Predictions of a model fitted to DFT for possibly hypothetical materials (not calculations).

Within ML-r2SCAN meta-GGA, amorphous Ge22Sb11Se67 (remark: a learned potential made the glass) is found to have a static k value of 10.8.

Within ML-r2SCAN meta-GGA, Hf-La-Al-O-N glass (cation ratio Hf:La:Al = 77:18:5, N/(N+O) = 0.1) (remark: a learned potential made the glass) is found to have a static k value of 20.8.

amorphous Hf50Ge23Nb19Zr8 oxide was studied in ML-r2SCAN meta-GGA (remark: a learned potential made the glass), where its static k value equals 16.5.

Within ML-r2SCAN meta-GGA, BMgAlO<sub>x</sub> glass (B:Mg:Al = 78:17:5) (remark: a learned potential made the glass) is found to have a static k value of 4.76.